Estimated by a model fitted to DFT

At the surrogate r2SCAN+rVV10 level, the tetragonal Zr3Te(100)/orthorhombic PdS2(001) interface (remark: this method failed a lab check: work of separation) shows a separation work of 3.05 J m-2.
According to surrogate r2SCAN+rVV10, La(111) on TaSi2(10−11) (remark: this method has passed no lab check, and failed one on pairs that react) has an ideal work of separation (W_sep) of 2.84 J m-2.
According to surrogate r2SCAN+rVV10, the orthorhombic Ti3B4(001)/C49 ZrSi2(001) interface has a separation work of 3.19 J m-2.
At the surrogate r2SCAN+rVV10 level, the hexagonal La(0001)/tetragonal VNi3(101) interface shows a separation work of 3.77 J m-2.
According to surrogate r2SCAN+rVV10, the hexagonal Tc(0001)/CaCu5-type YCo5(0001) interface has a separation work of 4.51 J m-2.
At the surrogate r2SCAN+rVV10 level, the monoclinic NbAs2(10-1)/hexagonal WN(0001) interface shows a separation work of 3.14 J m-2.
According to surrogate r2SCAN+rVV10, Al3Sc(111) on B-terminated AlB2(0001) (remark: this method has passed no lab check, and failed one on pairs that react) has an ideal work of separation (W_sep) of 3 J m-2.
At the surrogate r2SCAN+rVV10 level, the hexagonal TiSe(10-10)/orthorhombic RbO(013) interface (remark: this method failed a lab check: work of separation) shows a separation work of 0.24 J m-2.
At the surrogate r2SCAN+rVV10 level, the tetragonal Ir3Si(110)/TiO2(112) (I41/amd) interface (remark: this method failed a lab check: work of separation) shows a separation work of 1.96 J m-2.
At the surrogate r2SCAN+rVV10 level, Pm-3m ThTe(110) on F-43m ThNiSn(110) (remark: this method failed a lab check: work of separation) shows a separation work of 1.98 J m-2.
At the surrogate r2SCAN+rVV10 level, the fcc Pd(110)/rhombohedral KHoS2(10-14) interface (remark: this method failed a lab check: work of separation) shows a separation work of 1.89 J m-2.
According to surrogate r2SCAN+rVV10, Cmc21 WP2(010) on P-3m1 SnSe2(0001) (remark: this method failed a lab check: work of separation) has a separation work of 0.25 J m-2.
At the surrogate r2SCAN+rVV10 level, P63/mmc PdTe(0001) on Fm-3m NaBr(100) (remark: this method failed a lab check: work of separation) shows a separation work of 0.3 J m-2.
According to surrogate r2SCAN+rVV10, Ru(0001) on Ta2B(101) (remark: this method has passed no lab check, and failed one on pairs that react) has an ideal work of separation (W_sep) of 5.32 J m-2.
At the surrogate r2SCAN+rVV10 level, the bcc W(110)/cubic SrTiO3(100) interface (remark: this method failed a lab check: work of separation) shows a separation work of 2.19 J m-2.
According to surrogate r2SCAN+rVV10, the hexagonal PdTe(10-11)/fcc Ag(100) interface has a separation work of 1.44 J m-2.
According to surrogate r2SCAN+rVV10, the hexagonal V2AlC(0001)/monoclinic Nb2O5(111) interface (remark: this method failed a lab check: work of separation) has a separation work of 3.35 J m-2.
According to surrogate r2SCAN+rVV10, Fm-3m VH2(111) on Pnma SrCaGe(100) (remark: this method failed a lab check: work of separation) has a separation work of 0.86 J m-2.
According to surrogate r2SCAN+rVV10, TiAl(101) on PbO(001) (remark: this method failed a lab check: a work of adhesion's change between two substrates) has an ideal work of separation (W_sep) of 0.59 J m-2.
According to surrogate r2SCAN+rVV10, the L12 CuAu3(111)/fcc Rh(111) interface has a separation work of 3.23 J m-2.
According to surrogate r2SCAN+rVV10, the rhombohedral Sb(01-15)/β′-TaRu(101) interface has a separation work of 2.29 J m-2.
According to surrogate r2SCAN+rVV10, the rock-salt NdTe(100)/cubic CdTe(100) interface (remark: this method failed a lab check: work of separation) has a separation work of 0.88 J m-2.
According to surrogate r2SCAN+rVV10, the fcc Rh(100)/monoclinic Nb6C5(021) interface has a separation work of 4.16 J m-2.
At the surrogate r2SCAN+rVV10 level, Os(0001) on Ca-ended CaZrO3(010) (orthorhombic perovskite structure) (remark: this method failed a lab check: a work of adhesion's change between two substrates) shows an ideal work of separation (W_sep) of 1.27 J m-2.
At the surrogate r2SCAN+rVV10 level, Fe(110) on Ti-terminated Ti3SiC2(0001) (remark: this method has passed no lab check, and failed one on pairs that react) shows an ideal work of separation (W_sep) of 4.69 J m-2.
According to surrogate r2SCAN+rVV10, the monoclinic Nb6C5(11-1)/4H SiC(10-10) interface (remark: this method failed a lab check: work of separation) has a separation work of 3.57 J m-2.
At the surrogate r2SCAN+rVV10 level, the 1:2 ordered perovskite Ba3MgNb2O9(01-11)/cubic CaS(100) interface shows a separation work of 1.61 J m-2.
At the surrogate r2SCAN+rVV10 level, the CsCl-type TmTl(111)/trigonal CaMg2Sb2(0001) interface (remark: this method failed a lab check: work of separation) shows a separation work of 1.21 J m-2.
At the surrogate r2SCAN+rVV10 level, the hexagonal BaAg5(10-10)/orthorhombic Te2SO7(010) interface (remark: this method failed a lab check: work of separation) shows a separation work of 0.77 J m-2.
According to surrogate r2SCAN+rVV10, the hexagonal Dy(0001)/monoclinic CoGe(001) interface has a separation work of 3.79 J m-2.
At the surrogate r2SCAN+rVV10 level, P63/mmc CuS(0001) on P63mc GaN(0001)A (remark: this method failed a lab check: work of separation) shows a separation work of 1.95 J m-2.
According to surrogate r2SCAN+rVV10, Pm-3m TbZn(100) on C2/m Ca3V2O8(11-2) (remark: this method failed a lab check: work of separation) has a separation work of 1.93 J m-2.